{"compound": "V10Sc5Se16S8", "space_group": "P63/mmc", "method": "ML-DFT-HSE06", "predicted electronic band gap [eV]": 0.5}
{"compound": "MnSr2As2", "space_group": "Ibam", "method": "ML-DFT-HSE06", "predicted electronic band gap [eV]": 1.7}
{"compound": "SnHgEuS4", "space_group": "Pbca", "method": "ML-G0W0 with spin-orbit coupling", "predicted electronic band gap [eV]": 1.0}
{"compound": "TiPb4O6", "space_group": "Cc", "method": "ML-DFT-HSE06", "predicted electronic band gap [eV]": 3.3}